Surrogate-model predictions

ML-r²SCAN+rVV10 run on Fm-3m Ag(111) on P-3m1 Er2O2Se(01-11) (remark: this method failed a lab check: work of separation) finished: W_sep = 0.84 J/m2
ML-r²SCAN+rVV10 run on Sc2C(01-11)/CuAl(10-1) stack finished: W_sep = 2.68 J/m2
ML-r²SCAN+rVV10 run on Cr(110) on TiC(001) (rock salt structure) (remark: this method has passed no lab check, and failed one on pairs that react) finished: W_sep = 3.48 J/m2
ML-r²SCAN+rVV10 run on LaPd3(100)/Ga4GeO8(001) stack (remark: this method failed a lab check: work of separation) finished: W_sep = 2.18 J/m2
ML-r²SCAN+rVV10 run on CaSnF6(01-12)/MgTiO3(0001) stack finished: W_sep = 0.58 J/m2
ML-r²SCAN+rVV10 run on B-terminated Ta2B(001) with a Co(0001) overlayer (remark: this method has passed no lab check, and failed one on pairs that react) finished: W_sep = 4.83 J/m2
ML-r²SCAN+rVV10 run on Pnma Sb2S3(100) on Fm-3m RbCl(110) finished: W_sep = 0.24 J/m2
ML-r²SCAN+rVV10 run on I4/mmm Sr4P2O(001) on I4/mmm Ba2ZrO4(001) finished: W_sep = 0.71 J/m2
ML-r²SCAN+rVV10 run on Nb3Sn(110)/tetragonal ZrO2(100) stack (remark: this method failed a lab check: work of separation) finished: W_sep = 2.46 J/m2
ML-r²SCAN+rVV10 run on Fd-3m YNi2(110) on Fm-3m Pt(111) finished: W_sep = 4.77 J/m2
ML-r²SCAN+rVV10 run on Cmcm NbB(111) on Cmcm TiSi2(010) finished: W_sep = 4.45 J/m2
ML-r²SCAN+rVV10 run on Ca4Sb2O(001)/BaSiO3(001) stack finished: W_sep = 0.97 J/m2
ML-r²SCAN+rVV10 run on ZnGeAs2(100)/Si(100) stack finished: W_sep = 1.6 J/m2
ML-r²SCAN+rVV10 run on P63/mmc WB2(0001) on Pnma Nb2C(100) finished: W_sep = 4.79 J/m2
ML-r²SCAN+rVV10 run on F-43m GaAs(110) on P21/c Ca3WO6(10-1) finished: W_sep = 0.99 J/m2
ML-r²SCAN+rVV10 run on YOF(0001) with an Ir(111) overlayer (remark: this method failed a lab check: a work of adhesion's change between two substrates) finished: W_sep = 0.52 J/m2
ML-r²SCAN+rVV10 run on P4/mmm FePt(001) on P-6m2 TaN(11-20) finished: W_sep = 4 J/m2
ML-r²SCAN+rVV10 run on Ag2F(01-11)/Ag(110) stack finished: W_sep = 1.56 J/m2
ML-r²SCAN+rVV10 run on P21/m TaSe3(001) on P6/mmm YB2(11-20) finished: W_sep = 1.63 J/m2
ML-r²SCAN+rVV10 run on Fm-3m Co2MnAl(100) on P4/mmm TiAl(110) finished: W_sep = 4.9 J/m2
ML-r²SCAN+rVV10 run on Cmcm LaRh(001) on C2/m NbTe2(20-1) finished: W_sep = 1.44 J/m2
ML-r²SCAN+rVV10 run on Im-3m Li(110) on Fm-3m Al(100) finished: W_sep = 1.81 J/m2
ML-r²SCAN+rVV10 run on Au(111) on LiGaO2(010) (β-NaFeO2 structure) (remark: this method failed a lab check: a work of adhesion's change between two substrates) finished: W_sep = 0.85 J/m2
ML-r²SCAN+rVV10 run on Im-3m W(100) on I4/mmm NbGa3(001) finished: W_sep = 4.7 J/m2